Estimates, from a fitted model

# ML-estimated band gap energy [eV]; ML-estimated atomic volume Ω [Å³ per atom]
Mn₀.₂Ge₀.₈O₂ = 3.06 10.24
Pd₃Sc₂Cs₆Cl₁₈ = 2.20 29.5
Ce₀.₇Sm₀.₃O₁.₉ = 3.14 13.64
Dy₄TiTe₄O₄ [C2/m] = 0.13 21.5
In₃Zn₂Rb₄Br₈Cl₉ = 3.89 32.2
CuSb₀.₆₃Bi₀.₃₇S₂ = 1.19 21.2
NbSr₃SeBr₉ = 2.09 30.7
Ag₂Cd₀.₇₅Mg₀.₂₅GeS₄ = 2.34 22.6
PbCr₂S₄ = 0.94 19.16
PbK₄I₆ = 3.23 42.7
Zn2C = 1.30 11.80
Na₀.₇₅Li₀.₂₅BiO₂ = 2.65 15.44
TiCsI₃ = 1.72 39.8
InSb₀.₉₇As₀.₀₃ = 0.17 34.0
Sr₂SiO₂S₂ = 4.41 19.32
Ag₂Se₀.₃₄O₀.₆₆ = 0.77 16.91
VLuS₃ = 0.81 19.24
Mo0.92W0.08Te2 [P63/mmc] = 0.98 24.8
NbMg₂GdO₆ = 4.30 11.53
Ba₃Sn₀.₉Si₀.₁Sb₂Se₈ = 1.05 30.4
Ba₂Te₂SnS₂ [P2₁/m] = 1.50 33.3
Ga2NiAsSe2 = 0.93 21.0
Ga₁.₇₂Sb₀.₂₈Se₀.₃ = 0.81 22.4
EuRbI₃ = 2.67 46.0